## Sc₂CoAg (#123)
ML-r2SCAN meta-GGA results
K_0: 91 GPa

## Ca₃Hf₄In₂Rh₆ (#1)
ML-r2SCAN meta-GGA results
intrinsic resistivity at 300 K: 64 μΩ-cm

## rhombohedral LiPb(112̄0)/tetragonal Ba₃In₂O₆(001) stack
ML-r²SCAN+rVV10 results
remark: this method failed a lab check
W_sep: 1.0 J m-2

## Zr₃Ta₈Ru₆O₂₉ (#57)
ML-r2SCAN meta-GGA results
K_0: 222 GPa